| compound | space group | system | functional | remark | result |
|---|---|---|---|---|---|
| Cu2Sc5Zr2Sb2P2 | R-3m | - | ML-r2SCAN | without LO-TO splitting | top zone-centre optical mode 340 cm^-1 |
| Co2FeAl(100) [Fm-3m]/barium chloride (001) [Pnma] junction | - | - | ML-r2SCAN+rVV10 | this method failed a lab check | interface separation energy 0.68 J/m2 |
| Hg0.3125Mg0.6875S/In0.4375Ga0.5625P on GaAs(001) | - | - | ML-HSE06 with spin–orbit coupling | this method failed a lab check | conduction band discontinuity ΔEc (positive if higher in the second layer) 0.49 eV |
| RuCuSr2O6 | I4/m | - | ML-HSE06 | - | estimated electronic band gap 0.26 eV |
| bilayer La2PBr2 | - | - | ML-r2SCAN+rVV10 | this method failed a lab check | separation work 0.203 J/m2 |
| HfTl2Rb2S4 | I4_1/a | V_S (q = 0), sulfur chemical potential at its upper limit | ML-r2SCAN+rVV10 | - | energy of formation 3.71 eV |
| amorphous Si39Sb12As9Te40 | - | - | ML-r2SCAN+rVV10 | a learned potential made the glass | E 28.7 GPa |
| SnGa3In | P-1 | (001) surface | ML-r2SCAN | - | work function Φ 4.14 eV |